Q: What does ML-r²SCAN give for TcSc₂LuC₄ in Immm?
A: The shear modulus is 132 GPa.

Task: estimate the ML-r2SCAN+rVV10 with HSE06 band edges result for ScPtSb (110) [F4̄3m] grown on Mg₃NF₃ (100) [Pm3̄m].
Answer: valence offset (film less substrate) 3.4 eV

Task: estimate the ML-HSE result for C11H15Cs3OSe in P-1.
Answer: estimated band gap 4.1 eV

Q: What does ML-r²SCAN give for Na24Hf7PoO28 in P1?
A: The electron effective mass is 1.3 electron masses.

Q: What does ML-r²SCAN give for Ir₃Cr in contact with a-ZrO₂ (remark: a learned potential made the glass; this method failed a lab check)?
A: The effective work function is 4.7 eV.

Q: What does ML-HSE06+SOC give for In0.5Ga0.5P/In0.375Al0.625As0.1875P0.8125 on ZnTe(001) (remark: this method failed a lab check)?
A: The hole barrier from the first layer into the second is 0.2 eV.

Task: estimate the ML-r²SCAN result for Rb₃BiPb₂O₇ in Pmmm.
Answer: formation energy -1.3 eV per atom

Q: What does ML-r2SCAN with HSE06 band edges give for ScSb on a Ga₂AsSb (110) substrate (remark: this method failed a lab check)?
A: The electron barrier is 0.1 eV.

Task: estimate the ML-r2SCAN with HSE06 band edges result for TaNi2 on SiGe(001) (remark: this method failed a lab check).
Answer: electron barrier 0.7 eV

Q: What does ML-r2SCAN+rVV10 give for Pt (110)/1L-antimonene?
A: The unrelaxed work of separation is 3.3 J/m².

Task: estimate the ML-r2SCAN+rVV10 result for amorphous tin zinc silicon oxide (Sn₀.₆₃Zn₀.₂₅Si₀.₁₂O₁.₇₅) (remark: a learned potential made the glass).
Answer: Young's modulus 113 GPa

Task: estimate the ML-r2SCAN with HSE06's shift result for amorphous As-Se-Ge (34 at.% Se and 13 at.% Ge, balance As) (remark: a learned potential made the glass; this method failed a lab check).
Answer: estimated Tauc gap 1.2 eV